Estimates for ideal, clean interfaces

At the ML-estimated r2SCAN+rVV10 level, the B2 TbZn(100)/hexagonal TaSi2(10-10) interface shows a work of separation of 3.54 J m⁻².
At the ML-estimated r2SCAN+rVV10 level, R-3m PdCoO2(01-12) on Pnma BaCeO3(001) (remark: this method failed a lab check: work of separation) shows a work of separation of 1.58 J m⁻².
According to ML-estimated r2SCAN+rVV10, the interface between Ca(111) and TaSi2(10−11) (remark: this method has passed no lab check, and failed one on pairs that react) has a work of separation of 2.12 J m⁻².
According to ML-estimated r2SCAN+rVV10, the tetragonal TaO2(100)/hexagonal NbN(10-10) interface has a work of separation of 2.25 J m⁻².
At the ML-estimated r2SCAN+rVV10 level, the hexagonal AlB2(0001)/face-centered cubic Au(100) interface shows a work of separation of 3.15 J m⁻².
According to ML-estimated r2SCAN+rVV10, Fd-3m YRh2(110) on Pm-3m HfIr3(100) has a work of separation of 4.44 J m⁻².
According to ML-estimated r2SCAN+rVV10, the fcc Cu(110)/cubic NdSe(100) interface has a work of separation of 1.72 J m⁻².
According to ML-estimated r2SCAN+rVV10, the orthorhombic Ti6Ge5(011)/rhombohedral Ga2O3(10-11) interface (remark: this method failed a lab check: work of separation) has a work of separation of 2.65 J m⁻².
At the ML-estimated r2SCAN+rVV10 level, the cubic MgAl2O4(100)/tetragonal Pb2ZrTiO6(110) [perovskite (100)] interface shows a work of separation of 2.1 J m⁻².
At the ML-estimated r2SCAN+rVV10 level, the full-Heusler Co2FeAl(110)/hexagonal Pr(0001) interface shows a work of separation of 3.05 J m⁻².
According to ML-estimated r2SCAN+rVV10, the hexagonal BaAg5(10-10)/tetragonal SnO2(101) interface (remark: this method failed a lab check: work of separation) has a work of separation of 2.13 J m⁻².
According to ML-estimated r2SCAN+rVV10, the tetragonal Ti2N(110)/rhombohedral KPrS2(0001) interface (remark: this method failed a lab check: work of separation) has a work of separation of 0.85 J m⁻².
At the ML-estimated r2SCAN+rVV10 level, the tetragonal Ta2Ni(110)/face-centered cubic Ni(100) interface shows a work of separation of 5.5 J m⁻².
At the ML-estimated r2SCAN+rVV10 level, the body-centered cubic V(100)/D03 LaMg3(110) interface shows a work of separation of 2.55 J m⁻².
At the ML-estimated r2SCAN+rVV10 level, the interface between Ce(111) and TaSi2(0001) (remark: this method has passed no lab check, and failed one on pairs that react) shows a work of separation of 3.26 J m⁻².
According to ML-estimated r2SCAN+rVV10, C2/m In2Si2O7(010) on R-3m RbNdO2(0001) has a work of separation of 0.86 J m⁻².
According to ML-estimated r2SCAN+rVV10, C2/m CuAl(001) on Pm-3m Ti3AlN(111) has a work of separation of 3.29 J m⁻².
At the ML-estimated r2SCAN+rVV10 level, the interface between Au(001) and ZrN(001) (remark: this method has passed no lab check, and failed one on pairs that react) shows a work of separation of 2.44 J m⁻².
At the ML-estimated r2SCAN+rVV10 level, Pm-3m YbHg(100) on Pm-3n Mo3Ga(111) shows a work of separation of 2.87 J m⁻².
At the ML-estimated r2SCAN+rVV10 level, the interface between Cr(110) and Li3PO4(010) (remark: this method failed a lab check: a work of adhesion's change between two substrates) shows a work of separation of 1.01 J m⁻².
According to ML-estimated r2SCAN+rVV10, Pm-3m HfIr3(111) on P-62m Pd2Si(11-21) has a work of separation of 4.26 J m⁻².
According to ML-estimated r2SCAN+rVV10, the tetragonal TiAl(110)/monoclinic TaAs2(10-1) interface has a work of separation of 2.23 J m⁻².
According to ML-estimated r2SCAN+rVV10, P4/nmm HfSiS(001) on Immm Nb3B4(001) has a work of separation of 2.32 J m⁻².
According to ML-estimated r2SCAN+rVV10, P42/mnm ZnF2(100) on I41/amd ZrSiO4(110) has a work of separation of 1.98 J m⁻².
According to ML-estimated r2SCAN+rVV10, Pnma PtSi(011) on Pm-3m NdHg(110) has a work of separation of 2.39 J m⁻².
At the ML-estimated r2SCAN+rVV10 level, the cubic YP(100)/cubic BaNbO3(110) interface shows a work of separation of 1.12 J m⁻².
At the ML-estimated r2SCAN+rVV10 level, R-3 ZnSnF6(01-12) on I-42d AgInSe2(101) shows a work of separation of 0.36 J m⁻².
At the ML-estimated r2SCAN+rVV10 level, R3c LiTaO3(11-20) on Fd-3m Si(111) shows a work of separation of 1.76 J m⁻².
According to ML-estimated r2SCAN+rVV10, the hexagonal Hf5Si3(10-10)/hexagonal Hf5Al3N(10-10) interface has a work of separation of 4.51 J m⁻².
According to ML-estimated r2SCAN+rVV10, the face-centered cubic Ag(110)/orthorhombic ScGe(010) interface has a work of separation of 2.06 J m⁻².
At the ML-estimated r2SCAN+rVV10 level, the trigonal Li2CeP2(0001)/α-BaCu2Se2(101) interface shows a work of separation of 0.64 J m⁻².
According to ML-estimated r2SCAN+rVV10, the cubic LaRu2(111)/tetragonal Co2B(110) interface has a work of separation of 3.71 J m⁻².